Mg3Zn2Sn (Cmmm); ML-DFT-r2SCAN; formation energy -0.04 eV per atom
amorphous Al0.9P0.1O1.6 on SiGe; ML-r2SCAN with hybrid band edges (remark: a learned potential made the glass; this method failed a lab check); electron barrier 2.37 eV
LiCa3Pb2(111) surface (Pn-3m); ML-DFT-r2SCAN; surface energy 0.62 J/m²
SrCr2Mo2Se4O15 (P2/m); ML-r2SCAN+U; shear modulus 35.4 GPa
a-Si0.86Y0.14O0.809N0.747; ML-r2SCAN+rVV10 (remark: a learned potential made the glass); density 3.14 g/cm³
P-62m CaAgP(10-10) on Pnma Cd2GeAs4(100); ML-r2SCAN+rVV10 (remark: this method failed a lab check); work of separation 1.29 J/m²
HgxMg1−xSe (x = 0.3125)/InxGa1−xAs (x = 0.875) (substrate: InAs(001)); ML-HSE06 + spin-orbit coupling (remark: this method failed a lab check); hole barrier from the first layer into the second -0.98 eV
TlNaGdScS4 (P-1); ML-DFT-HSE06; estimated band gap 2.33 eV